Crystal, Space group, Functional, Remark, Result
LiCu3Ge2O6, "R-3c, #167", ML-HSE06 hybrid DFT, -, estimated band gap 2.48 eV
amorphous Mo17Ge5Te35Se43, -, ML-r2SCAN+rVV10, a learned potential made the glass, formation energy relative to the pure elements -0.21 eV per atom